Surrogate-model predictions

NiTiO3 (0001) covered by Rh2P (111) by ML-estimated r2SCAN+rVV10 (remark: this method failed a lab check: work of separation) → work of separation 1.3 J/m²